Values estimated by a neural network for known or invented materials

According to ML-r²SCAN+rVV10 with HSE06 band edges, the V_Hg defect in Ga2Hg2GeTe3Se4 (P-1) (in the growth that favours it most) (remark: further charges may be stable) has a defect formation energy E^f for a mid-gap Fermi level of 0.86 eV.

According to ML-r2SCAN, the (10-1) Pu3NpO12 surface (P2_1/m) (from the bulk band edges) has an E_vac − E_VBM of 7.18 eV.